# Machine-learning estimates for known or invented materials (not first-principles results)

According to ML-r2SCAN, amorphous Si47Zn26Se20Al7 oxide (remark: a learned potential made the glass) has a static relative permittivity of 6.22.
At the ML-r²SCAN+rVV10 level, hexagonal Co(0001) deposited on Ti$_6$O(0001) (remark: this method failed a lab check) shows an interface separation energy of 5.10 J/m².
At the ML-r²SCAN with HSE06's shift level, amorphous Ge$_{10}$Se$_{63}$S$_{27}$ (at.%) (remark: a learned potential made the glass; this method failed a lab check) shows a predicted Tauc gap of 1.77 eV.
According to ML-r2SCAN, amorphous Al71Zr16B13 oxynitride with 18% N (remark: a learned potential made the glass) has a static relative permittivity of 10.6.
According to ML-r2SCAN, La3Ni4Ga4 (I-43m) has a formation energy from the elements of -0.58 eV per atom.
According to ML-r2SCAN, CoFe$_7$ (20$\bar{3}$) (C2/m, #12) has an electron work function of 4.06 eV.
According to ML-r²SCAN+rVV10 with HSE06 band edges, the TaN(110)/1L MoS$_2$ contact (remark: this method failed a lab check) has a Schottky barrier to the conduction band of 0.54 eV.
According to ML-r²SCAN+rVV10 with HSE06 band edges, fluorine substituting for tellurium in MgEr$_2$Te$_4$ (Fd$\bar{3}$m, #227) (remark: further charges may be stable; 4f levels left out) has an E(+/0) - E$_{VBM}$ of 1.38 eV.
According to ML-r²SCANh, GeSi$_{11}$C$_{12}$ (P31m, #157) has a formation energy from the elements of -0.27 eV per atom.
According to ML-r²SCAN+rVV10 with HSE06 band edges, R-3m NaYS2(0001) on Pm-3m BaSnO3(110) has a valence band offset (film relative to the substrate) of 2.41 eV.
At the ML-r²SCAN+U level, FrBa2Cr2F11 (P-1) shows a formation energy from the elements of -3.54 eV per atom.
At the ML-r²SCAN+rVV10 level, amorphous C$_{40}$B$_{36}$N$_{19}$Si$_5$ (mass density 2.542 g cm⁻³) (remark: a learned potential made the glass) shows a modulus of elasticity in tension of 284 GPa.
At the ML-r²SCAN+rVV10 with HSE06 band edges level, the SrRuO$_3$(010)/GdTaO$_4$(001) interface, coincidence cell 2 (remark: this method failed a lab check; 4f levels left out) shows a Schottky barrier to the conduction band of 2.31 eV.
According to ML-GW (G0W0 from HSE06), ZnBaAsF (P4/nmm, #129) has a predicted band-gap energy of 1.38 eV.
According to ML-r2SCAN, Ir$_5$Ta$_3$B$_2$ (210) (P4/mbm, #127) has an electron work function of 4.74 eV.
At the ML model of the study of adsorption in HSE06 (starting from r²SCAN's structures) level, Al$_2$Ge$_2$O$_7$ (11$\bar{1}$) (C2/c, #15) shows a ΔE$_{ads}$(H$_2$O) at the HSE06 level of -1.36 eV.
At the ML-r2SCAN level, FeZr$_{10}$Sb$_5$ (210) (I422, #97) shows a surface formation energy of 1.52 J/m².
According to ML-DD-r²SCANH with spin-orbit coupling, KTe$_2$MoAu (Fm$\bar{3}$m, #225) has a predicted band-gap energy of 0.70 eV.
At the ML-r²SCAN+U level, FeSrBa$_2$O$_6$ (Fm$\bar{3}$m, #225) shows a formation energy from the elements of -2.26 eV per atom.
According to ML-HSE06, amorphous Ge$_4$Si$_{21}$Sb$_{14}$Te$_{61}$ (at.%) (remark: a learned potential made the glass) has a predicted bandgap without tail states of 1.58 eV.
According to ML-RPBE, the (112) surface plane of ScGe$_2$ (scandium digermanide) (I4/mmm, #139) has a RPBE adsorption energy of H of 0.10 eV.
According to ML-r2SCAN, a Cr$_3$Ta electrode on amorphous Al$_2$O$_3$ (remark: a learned potential made the glass) has an unrelaxed interfacial separation energy per unit area of 2.71 J/m².
According to ML-r2SCAN, TiNi2Pd (P3) has a formation energy from the elements of -0.44 eV per atom.
At the ML-r²SCAN+rVV10 with HSE06 band edges level, the Mo(110)/GeAsSe(001) interface (remark: this method failed a lab check) shows a Schottky barrier to the conduction band of 1.26 eV.